formula	symmetry	functional	reflectivity (633 nm) [%]
LaIrY	Pnma	ML-r²SCAN	46.6
Hf3Pt2Zn3	C2/m	ML-r²SCAN	56.8
Rh2CdZn	P4/mmm	ML-r²SCAN	50.5
MgTi	Pmc21	ML-r²SCAN	62.5
Hf2Fe5Sc	Pbam	ML-r²SCAN	56.5
YMg4TaZn17	R-3	ML-r²SCAN	67.3
Rh5Al3	Cmmm	ML-r²SCAN	59.4
Cu4Te2SeS	I-42m	ML-r²SCAN	84.4
Ba2CaPd3Sb4	P-4m2	ML-r²SCAN	31.3
MgAu2Sn	Cmcm	ML-r²SCAN	80.2
TiNbPdAl	P4mm	ML-r²SCAN	59.4
Y2AuLi3	Fmmm	ML-r²SCAN	67.3